# Surrogate-model predictions for materials that may not exist (not simulated directly)

ML-DFT (r2SCAN) gives PtCoO2 on AlGaN2(000-1) an interface energy of -2.34 J/m². ML-DFT (r2SCAN) gives an Er5Si3/silicon (100) Schottky contact, with Sr segregation an interface energy of 0.51 J/m².